# Machine-learning estimates for possibly hypothetical materials (not calculations)

With ML-r2SCAN+U, we obtain for CaCd2VF8 [Cmmm] (absolute temperature 300 K) a mode-heat-capacity-weighted average anharmonic linewidth as a percentage of frequency of 3.86.
With ML-r2SCAN, we obtain for La12Si2SnGe6 [I-42d] a solar energy absorption of an opaque layer of 51.1 %.
With ML-r2SCAN, we obtain for CaV2O3(PO4)2 [C2/c] a density-of-states mass m_d* for holes of 5.4 m_e.
With ML-r2SCAN, we obtain for Mo3S3I [R-3] a density of 5.71 g/cc.
With ML-r2SCAN, we obtain for Ca18Mg3Ni12Bi2Ru5 [R-3] a width of the hyperbolic region of 0.000 eV.
With ML-r2SCAN, we obtain for HgSc4O7 [C2/c] an elastic modulus of 122 GPa.
Calculations on Mg(10-11) [P63/mmc] on NaScO2(10-14) [R-3m] with ML-r2SCAN+rVV10 yield a shortest film–substrate distance of 2.04 angstrom.
With ML-r2SCAN, we obtain for TeCu6Au [P4/mmm] a stiffness coefficient c66 of 33.9 GPa.
With ML-r2SCAN+U, we obtain for NbSeF3 [Pccn] a phonon cut-off frequency ν_max of 657 1/cm.
Calculations on Mg3Zn3SnSb2S10 [P1] with ML-r2SCAN+rVV10 and r2SCAN yield an infrared intensity I_IR of the strongest IR-active phonon of 867 km/mol.
Calculations on S on O's site in Ba2SrTeO6 [R-3] with ML-DD-RSH-CAM (remark: further charges may be stable) yield an E_c − ε(+/0) of 4.38 eV.
With ML-r2SCAN, we obtain for TiLa2GeN4 [P21] a ∂E_g/∂p of -11 meV/GPa.